Estimated by a model fitted to DFT

compound	space group	case	theory	remark	result
hexagonal La2O3	-	nearest-neighbor S_O–Sr_La pair	ML-predicted HSE06	shallow levels aren't counted	transition level above valence band (+5/+3) 1.29 eV
wurtzite GaN	-	nearest-neighbor v_Ga–N_i pair	ML-HSE06	shallow levels aren't counted	transition level above valence band (+1/0) 1.08 eV
ordered Hf0.5Zr0.5O2	Pc, #7	nearest-neighbor Ge_Hf–W_Zr pair, compositionally ordered alloy	ML-estimated HSE06	shallow levels aren't counted	transition level above valence band (-3/-4) 5.25 eV
β-SiC	-	nearest-neighbor Ag_Si–Al_C pair	estimated HSE06	shallow levels aren't counted	transition level above valence band (-1/-2) 1.95 eV
cubic BAs	F-43m	vacancy of As next to interstitial Cu	surrogate HSE06	shallow levels aren't counted	transition level above valence band (+1/0) 0.46 eV
w-AlN	-	nearest-neighbor Fe_Al–Li_Al pair	ML-estimated HSE06	shallow levels aren't counted	transition level above valence band (0/-1) 1.14 eV
α-Al2O3	R-3c	La on Al's site next to interstitial K	estimated HSE06	shallow levels aren't counted	transition level above valence band (+3/+2) 0.08 eV
cubic InP	F-43m, #216	nearest-neighbor Ge_In–N_i pair	ML-HSE06	shallow levels aren't counted	transition level above valence band (+2/+1) 0.12 eV
alpha-quartz SiO2	-	nearest-neighbor Ca_Si–v_Si pair	ML-predicted HSE06	shallow levels aren't counted	transition level above valence band (-2/-3) 5.55 eV
HfO2	Pca2_1, #29	nearest-neighbor Sc_Hf–N_i pair	surrogate HSE06	shallow levels aren't counted	transition level above valence band (+1/0) 2.21 eV
zincblende GaP	-	nearest-neighbor Ti_Ga–v_P pair	estimated HSE06	shallow levels aren't counted	transition level above valence band (-1/-2) 1.7 eV
diamond (C)	-	nearest-neighbor Li_i–O_i pair	ML-estimated HSE06	shallow levels aren't counted	transition level above valence band (+1/-1) 2.84 eV
diamond cubic Si	Fd-3m	Pd on Si's site next to interstitial vanadium (V, which isn't a vacancy)	ML-estimated HSE06	shallow levels aren't counted	transition level above valence band (+1/0) 0.64 eV
monoclinic ZrO2	P21/c	Ba on Zr's site next to interstitial vanadium (V, which isn't a vacancy)	ML-estimated HSE06	shallow levels aren't counted	transition level above valence band (+3/+1) 0.92 eV
BN	F-43m	P on B's site next to Re on B's site	surrogate HSE06	shallow levels aren't counted	transition level above valence band (+1/0) 4.3 eV
Si2N2O	Cmc21	As on O's site next to B on Si's site	surrogate HSE06	shallow levels aren't counted	transition level above valence band (0/-1) 2.57 eV
2H-MoS2	P6_3/mmc, #194	nearest-neighbor Cl_S–Y_Mo pair	ML-HSE06	shallow levels aren't counted	transition level above valence band (0/-1) 0.25 eV
zincblende Si0.5Ge0.5	-	nearest-neighbor As_Ge–N_Ge pair, compositionally ordered alloy	ML-estimated HSE06	shallow levels aren't counted	transition level above valence band (+1/0) 0.31 eV
cuprite Cu2O	-	nearest-neighbor Ca_Cu–Na_Cu pair	ML-HSE06	shallow levels aren't counted	transition level above valence band (+1/-1) 1.86 eV
wurtzite ZnO	P63mc	Ag on Zn's site next to Cu on Zn's site	ML-predicted HSE06	shallow levels aren't counted	transition level above valence band (+1/0) 0.27 eV
cubic Y2O3	Ia-3, #206	nearest-neighbor Li_Y–N_O pair	ML-predicted HSE06	shallow levels aren't counted	transition level above valence band (0/-2) 2.76 eV
rhombohedral perovskite LaAlO3	-	nearest-neighbor Ta_Al–v_Al pair	ML-predicted HSE06	shallow levels aren't counted	transition level above valence band (-2/-3) 5.32 eV
ZrSiO4	I41/amd	La on Si's site next to interstitial F	surrogate HSE06	shallow levels aren't counted	transition level above valence band (0/-1) 1.94 eV
alpha-quartz GeO2	P3121	P on O's site next to interstitial Fe	surrogate HSE06	shallow levels aren't counted	transition level above valence band (+3/+2) 1.18 eV
MgO	Fm-3m	Ge on Mg's site next to interstitial Cu	ML-predicted HSE06	shallow levels aren't counted	transition level above valence band (+3/+1) 3.68 eV
rutile SnO2	-	nearest-neighbor Ga_O–Sb_Sn pair	ML-estimated HSE06	shallow levels aren't counted	transition level above valence band (+4/+2) 1.44 eV
bixbyite In2O3	-	nearest-neighbor P_O–F_i pair	ML-predicted HSE06	shallow levels aren't counted	transition level above valence band (+4/+2) 1.62 eV
diamond-cubic Ge	Fd-3m, #227	nearest-neighbor Nb_Ge–Sb_Ge pair	estimated HSE06	shallow levels aren't counted	transition level above valence band (+2/0) 0.33 eV
beta-Si3N4	P6_3/m, #176	nearest-neighbor C_N–Na_i pair	estimated HSE06	shallow levels aren't counted	transition level above valence band (+2/+1) 0.39 eV
wurtzite BeO	P63mc	Ga on O's site next to Si on Be's site	ML-HSE06	shallow levels aren't counted	transition level above valence band (-1/-2) 7.46 eV
zincblende GaAs	F-43m, #216	nearest-neighbor Ba_Ga–Nb_Ga pair	estimated HSE06	shallow levels aren't counted	transition level above valence band (0/-1) 1.01 eV
anatase (TiO2)	-	nearest-neighbor Ga_O–Si_Ti pair	ML-estimated HSE06	shallow levels aren't counted	transition level above valence band (+5/+3) 2.19 eV